Neural-network predictions for possibly hypothetical materials (not simulated directly)

With ML-r2SCAN with HSE06 band edges, we obtain for ScPd3 on H-terminated diamond(001) (remark: this method failed a lab check) a p-type SBH of 0.9 eV.
Calculations on a ZrPd3 contact on O-terminated diamond(001) with ML-r2SCAN with HSE06 band edges (remark: this method failed a lab check) yield a p-type SBH of 2.1 eV.
With ML-r2SCAN with HSE06 band edges, we obtain for a NiSi2 contact on H-terminated diamond(111) (remark: this method failed a lab check) a p-type SBH of 0.5 eV.
With ML-r2SCAN with HSE06 band edges, we obtain for Zr5Ge3 on c-BN(110) (remark: this method failed a lab check) a p-type SBH of 2.9 eV.
With ML-r2SCAN with HSE06 band edges, we obtain for ZrRh3 on GaAs(001) (remark: this method failed a lab check) a p-type SBH of 0.6 eV.
Calculations on ScPt on ZnO(0001) with ML-r2SCAN with HSE06 band edges (remark: this method failed a lab check) yield a p-type SBH of 3.0 eV.
Calculations on a ZrOs contact on 3C-SiC(001) with ML-r2SCAN with HSE06 band edges (remark: this method failed a lab check) yield a p-type SBH of 1.7 eV.
Calculations on Ni2In on ZnO(10-10) with ML-r2SCAN with HSE06 band edges (remark: this method failed a lab check) yield a p-type SBH of 2.4 eV.
With ML-r2SCAN with HSE06 band edges, we obtain for Ti3Ga on 3C-SiC(110) (remark: this method failed a lab check) a p-type SBH of 1.9 eV.
With ML-r2SCAN with HSE06 band edges, we obtain for a ZrCr2 contact on diamond(111) (remark: this method failed a lab check) a p-type SBH of 1.5 eV.
With ML-r2SCAN with HSE06 band edges, we obtain for a Ti3Ga contact on AlN(10-10) (remark: this method failed a lab check) a p-type SBH of 3.3 eV.
With ML-r2SCAN with HSE06 band edges, we obtain for HfGe on Ga2AsSb(110) (remark: this method failed a lab check) a p-type SBH of 0.3 eV.